Estimates, from a fitted model

Columns: ML-estimated formation enthalpy [eV per atom]; ML-estimated melting point [K]; ML-estimated average volume per atom [Å³]
C2/c CsAgF$_2$ | -1.99 758 21.8
Ag$_2$Pb | 0.05 787 20.7
Rb$_3$AsO$_4$ | -1.96 1240 19.77
Co$_2$GeIr | -0.18 1390 12.34
Ca5Pd2O9 | -2.34 1875 12.41
ZrAl$_{0.32}$Zn$_{2.68}$ | -0.40 1415 16.55
TbHg$_3$ | -0.46 1097 22.7
K$_2$HfO$_3$ | -2.83 1637 17.56
MoC | -0.19 2913 10.25
Mg5Bi2 | -0.25 896 25.8
Rb$_3$FeHgF$_8$ | -2.58 941 16.93
Ni2Sb | -0.23 1368 14.10
TlGa | 0.00 441 24.0
TlBrCl$_2$ | -0.74 387 30.7
TiGa$_2$ | -0.44 1449 15.83
Rb$_7$PSe$_6$ | -1.19 907 36.6
Nd$_6$Al$_2$Sb$_3$O$_{10}$ | -3.01 1920 17.24
K$_3$Sn$_2$F$_{11}$ | -2.94 961 15.59
K2WS4 | -1.05 904 28.1
MgTeS4 | -0.56 802 23.8
Ta$_3$Al$_8$ | -0.32 1982 15.83
Cl$_3$In | -1.40 681 26.5
NbAg10Te10 | -0.15 914 27.1
Ti4Sn | -0.30 1725 17.76
Na0.9Li0.1CeF4 | -3.99 1300 13.88
AgSeNO | 0.06 543 17.44
Sr$_2$LuFe$_3$O$_8$ | -2.58 1827 12.38
Lu$_5$Pb$_3$ | -0.62 1878 26.9
Li$_{17}$Ni$_4$ | 0.01 576 16.41
Sb$_3$BrO$_4$ | -1.36 899 19.15
P2$_1$/c Dy$_2$OSe$_2$ | -2.77 1879 21.3
Pbcm H$_2$Se | -0.07 306 16.89